Surrogate-model predictions

ML-HSE06 run on monoclinic HfO2 (space group P21/c), S on O's site next to Y on Hf's site (remark: shallow levels aren't counted) finished: (7+/5+) transition level above the valence band = 0.54 eV
ML-HSE06 run on 3C-SiC, nearest-neighbor O(C)–Li(i) pair (remark: shallow levels aren't counted) finished: (3+/2+) triple donor level above the valence band = 1.05 eV
ML-estimated HSE06 run on monoclinic ZrHfO4 (space group Pc, No. 7), nearest-neighbor Ca(Zr)–Va(Hf) pair, compositionally ordered alloy (remark: shallow levels aren't counted) finished: (4-/6-) transition level above the valence band = 2.4 eV
ML-estimated HSE06 run on alpha-Al2O3 (space group R-3c, No. 167), nearest-neighbor N(O)–Li(i) pair (remark: shallow levels aren't counted) finished: (+/0) donor level above the valence band = 2.31 eV
estimated HSE06 run on diamond cubic Si, nearest-neighbor Pd(Si)–C(i) pair (remark: shallow levels aren't counted) finished: acceptor ionization energy (0/-) = 0.75 eV
ML-HSE06 run on w-AlN, nearest-neighbor B(Al)–Mn(Al) pair (remark: shallow levels aren't counted) finished: (+/0) donor level above the valence band = 1.39 eV
ML-HSE06 run on cubic In2O3, nearest-neighbor Hf(In)–Li(In) pair (remark: shallow levels aren't counted) finished: acceptor ionization energy (0/-) = 0.87 eV
ML-estimated HSE06 run on low quartz (SiO2), nearest-neighbor Re(Si)–S(O) pair (remark: shallow levels aren't counted) finished: (2+/+) double donor level above the valence band = 1.86 eV